Learned estimates of DFT results for materials that may not exist (not simulated directly):

When Sc₇IrVO₈ in F-43m, cubic is calculated with ML-r2SCAN+U and HSE06, the wavenumber of the highest-lying longitudinal polar phonon is 623 cm-1.

We ran ML-r2SCAN and r2SCAN+rVV10 on AlGaP₂S₈ in P222, orthorhombic and found that its wavenumber of the highest-lying longitudinal polar phonon is 608 cm-1.

We ran ML-r2SCAN and HSE06 on Gd₃ScO₆ in Cmc2₁, orthorhombic and found that its wavenumber of the highest-lying longitudinal polar phonon is 679 cm-1.

When AsO in R-3m, rhombohedral is calculated with ML-r2SCAN+rVV10 and r2SCAN, the wavenumber of the highest-lying longitudinal polar phonon is 736 cm-1.